Pa1 Rb2 Se6 Ta1 (Fm-3m); ML-r²SCAN shifted to the HSE06 gap; absorption threshold for vertical transitions at α = 1 μm⁻¹ 0.92 eV
K1 Mg4 O12 V3 (Cc); ML-r²SCAN shifted to the HSE06 gap; absorption threshold for vertical transitions at α = 1 μm⁻¹ 4.95 eV
B2 Br3 Ce3 O6 (P6_3/m); ML-r²SCAN+U shifted to the HSE06 gap; absorption threshold for vertical transitions at α = 1 μm⁻¹ 4.61 eV
barium nitridoborate (Ba3B2N4) (Pm-3m); ML-r²SCAN shifted to the HSE06 gap; absorption threshold for vertical transitions at α = 1 μm⁻¹ 3.62 eV
Br1 Li13 S19 Se1 (P-1); ML-r²SCAN+rVV10 shifted to the HSE06 gap; absorption threshold for vertical transitions at α = 1 μm⁻¹ 2.83 eV
C6H20CoAg2O12 (P-1); ML-r²SCAN+U+rVV10 shifted to the HSE06 gap; absorption threshold for vertical transitions at α = 1 μm⁻¹ 4.51 eV
aluminium fluoride (AlF3) (P6_3/m); ML-r²SCAN shifted to the HSE06 gap; absorption threshold for vertical transitions at α = 1 μm⁻¹ 9.88 eV
Ba2 Hf1 O6 Si1 (Pm); ML-r²SCAN shifted to the HSE06 gap; absorption threshold for vertical transitions at α = 1 μm⁻¹ 5.99 eV